Machine-learning estimates, not calculations

surrogate r²SCAN+rVV10 predicts that CrO<sub>2</sub>(100) on a NaO(10-10) substrate (remark: this method failed a lab check: work of separation) has a work of separation of 1.8 J/m².
surrogate r²SCAN+rVV10 gives MgSiAs<sub>2</sub>(110) on a La<sub>2</sub>O<sub>2</sub>Te(102) substrate a work of separation of 0.8 J/m².
surrogate r²SCAN+rVV10 gives R-3m Sb(0001) on Pnnm CrB4(101) a work of separation of 1.3 J/m².
surrogate r²SCAN+rVV10 predicts that InGaSb<sub>2</sub>(001) [zincblende (100)] on an Ar(111) substrate has a work of separation of 0.1 J/m².
surrogate r²SCAN+rVV10 gives MnGa(001) on an IrSi(010) substrate a work of separation of 3.8 J/m².
surrogate r²SCAN+rVV10 gives P4/mcc NbTe4(100) on Fd-3m ScNi2(110) a work of separation of 2.3 J/m².
surrogate r²SCAN+rVV10 gives Na(100) on an Y<sub>2</sub>C<sub>3</sub>(100) substrate a work of separation of 0.8 J/m².
surrogate r²SCAN+rVV10 predicts that Ag(100) on a TaO<sub>2</sub>(100) substrate has a work of separation of 0.7 J/m².
surrogate r²SCAN+rVV10 gives P6/mmm LaZn5(10-10) on P2/c GdTaO4(001) (remark: this method failed a lab check: work of separation) a work of separation of 1.5 J/m².
surrogate r²SCAN+rVV10 gives CrB<sub>4</sub>(101) on a Ge(110) substrate (remark: this method failed a lab check: work of separation) a work of separation of 2.3 J/m².
surrogate r²SCAN+rVV10 gives TiAl<sub>3</sub>(112) on a PdCoO<sub>2</sub>(0001) substrate a work of separation of 5.9 J/m².
surrogate r²SCAN+rVV10 predicts that NiAs(10-10) on an AlB2-type YSi<sub>2</sub>(11-20) substrate has a work of separation of 1.2 J/m².
surrogate r²SCAN+rVV10 gives Ce(001)/TiB(210) (remark: this method has passed no lab check, and failed one on pairs that react) a work of separation of 3 J/m².
surrogate r²SCAN+rVV10 gives V<sub>3</sub>B<sub>4</sub>(001) on a GaAs(110) substrate (remark: this method failed a lab check: work of separation) a work of separation of 2.8 J/m².
surrogate r²SCAN+rVV10 gives Fm-3m Co2MnSi(111) on R-3m Al4C3(0001) (remark: this method failed a lab check: work of separation) a work of separation of 2.2 J/m².
surrogate r²SCAN+rVV10 gives Mo<sub>5</sub>Si<sub>3</sub>(100) on a HfGeO<sub>4</sub>(001) substrate (remark: this method failed a lab check: work of separation) a work of separation of 1.6 J/m².
surrogate r²SCAN+rVV10 predicts that ErAs(100) on a GaGeTe(0001) substrate (remark: this method failed a lab check: work of separation) has a work of separation of 0.4 J/m².
surrogate r²SCAN+rVV10 predicts that Au(100) on a Bi<sub>2</sub>O<sub>2</sub>Se(103) substrate (remark: this method failed a lab check: work of separation) has a work of separation of 1 J/m².
surrogate r²SCAN+rVV10 predicts that hexagonal La(0001) on a MoP(0001) substrate has a work of separation of 3.4 J/m².
surrogate r²SCAN+rVV10 gives trigonal GeO<sub>2</sub>(01-11) on a FeP<sub>2</sub>(010) substrate a work of separation of 1.5 J/m².
surrogate r²SCAN+rVV10 predicts that Pn-3m Ag2O(100) on P213 RuSi(100) has a work of separation of 3.3 J/m².
surrogate r²SCAN+rVV10 predicts that YAg(110) on a Li<sub>2</sub>Se(110) substrate (remark: this method failed a lab check: work of separation) has a work of separation of 0.9 J/m².
surrogate r²SCAN+rVV10 predicts that tetragonal MoO<sub>2</sub>(100) on a LaRu<sub>2</sub>(110) substrate has a work of separation of 2.5 J/m².
surrogate r²SCAN+rVV10 gives I4/mmm TaNi2(001) on Cmc21 BaZnF4(010) (remark: this method failed a lab check: work of separation) a work of separation of 0.5 J/m².
surrogate r²SCAN+rVV10 predicts that P21/c La2SiO5(010) on Cmce KO(010) has a work of separation of 0.8 J/m².
surrogate r²SCAN+rVV10 gives Nb(110) on a Sr<sub>2</sub>TiO<sub>4</sub>(110) substrate (remark: this method failed a lab check: work of separation) a work of separation of 1.7 J/m².
surrogate r²SCAN+rVV10 gives TiO(20-1) on a Tm(0001) substrate a work of separation of 2.7 J/m².
surrogate r²SCAN+rVV10 gives Pm-3m VTc(100) on Fd-3m PrPt2(100) a work of separation of 3.9 J/m².
surrogate r²SCAN+rVV10 predicts that P4/mmm NbIr(101) on P-3m1 Nd2O2Se(01-11) (remark: this method failed a lab check: work of separation) has a work of separation of 1.6 J/m².
surrogate r²SCAN+rVV10 predicts that PbSe(100) on a hexagonal BN(0001) substrate has a work of separation of 0.3 J/m².
surrogate r²SCAN+rVV10 predicts that NbP(001) on a KMgH<sub>3</sub>(110) substrate (remark: this method failed a lab check: work of separation) has a work of separation of 2.2 J/m².
surrogate r²SCAN+rVV10 gives Fm-3m Au(100) on I4/mmm TiGa3(001) a work of separation of 2.9 J/m².